Surrogate-model predictions

Substitutional C on the O site immediately neighbouring Nb on the Al sublattice in θ-Al2O3 was studied in ML-predicted HSE06, where its binding energy (positive if they attract) (C_O(-2) + Nb_Al(0) → C_O–Nb_Al(-2)) equals 0.88 eV.

The N-on-C substitution next to Bi at a site normally held by Si in 4H-SiC was studied in ML-estimated HSE06, where its equilibrium binding energy at mid-gap equals -0.34 eV.

Ga on Mg's site next to Zn on Mg's site in rock-salt MgO was studied in ML-HSE06, where its binding energy at E_F = mid-gap equals 0.09 eV.

Within ML-predicted HSE06, Sc on Ti's site next to interstitial F in anatase TiO2 is found to have an energy lowering upon pairing, Sc_Ti(0) + F_i(+1) → Sc_Ti–F_i(+1) of 0.67 eV.